Estimates from a network trained on simulations for known or invented materials (not calculations)

When trigonal CdSrAg2P2 (P-3m1) (absolute temperature 300 K) is calculated with ML-DFT (r2SCAN), the lattice thermal conductivity at a grain size of 100 nm is 1.55 W m⁻¹ K⁻¹.